# Values estimated by a neural network for known or invented materials

InGaP (In content 87.5%)/Cd<sub>0.375</sub>Mg<sub>0.625</sub>S<sub>0.9375</sub>Se<sub>0.0625</sub> (substrate: GaSb(001)) by ML-HSE06+SOC (remark: this method failed a lab check) -> VBO (In<sub>0.875</sub>Ga<sub>0.125</sub>P relative to Cd<sub>0.375</sub>Mg<sub>0.625</sub>S<sub>0.9375</sub>Se<sub>0.0625</sub>) 1.28 eV
CuZn<sub>2</sub>GaSe<sub>4</sub> (I-42m), Mg<sub>Cu</sub> defect by ML-hybrid DFT (HSE06) (remark: further charges may be stable) -> trap level E<sub>t</sub> − E<sub>v</sub> (+1/0) 1.80 eV
ordered Mg<sub>0.5</sub>Zn<sub>0.5</sub>S (Pmn2<sub>1</sub>), Va<sub>S</sub><sup>×</sup> defect, S-rich chemical potentials by ML-r²SCAN+rVV10 -> energy of formation 4.24 eV
amorphous Al<sub>2</sub>O<sub>3</sub>-Y<sub>2</sub>O<sub>3</sub>-SiO<sub>2</sub> (molar ratio 33.1:28.2:38.7) by ML-DFT (r2SCAN) (remark: a learned potential made the glass) -> zero-frequency dielectric constant 10.5
La4O4S3 (Amm2), (013) surface by ML-DFT (r2SCAN) -> specific surface energy 0.78 J/m²
KNbO<sub>3</sub>/K<sub>0.5</sub>Ag<sub>0.5</sub>TaO<sub>3</sub> (substrate: YScO<sub>3</sub>(001)) by an ML model of a dielectric-dependent hybrid+SOC (remark: this method failed a lab check) -> VBO (KNbO<sub>3</sub> relative to K<sub>0.5</sub>Ag<sub>0.5</sub>TaO<sub>3</sub>) -0.14 eV
InGa<sub>2</sub>DyO<sub>6</sub>(100) surface (C2/c) by ML-DFT (r2SCAN) -> specific surface energy 1.23 J/m²
Rb2GaAlSn4 (P21) by ML-r²SCAN+rVV10 (remark: without LO-TO splitting) -> highest optical phonon frequency at Γ 282 cm-1
P213 RhSi(110) on I-42m Cu2CdSiTe4(001) by ML-r²SCAN+rVV10 (remark: this method failed a lab check) -> work of separation W<sub>sep</sub> 0.99 J/m²
TlAuCl<sub>3</sub> (C2/m) by ML-r²SCAN and r²SCAN+rVV10 -> static dielectric constant κ 15.9
Ba<sub>4</sub>GdIr<sub>3</sub>O<sub>12</sub> (P2<sub>1</sub>2<sub>1</sub>2<sub>1</sub>) by ML-DFT (r2SCAN) -> bulk elastic modulus 114 GPa
V6ZnAl5 (C2/m) by ML-DFT (r2SCAN) -> ΔH<sub>f</sub> -0.29 eV/atom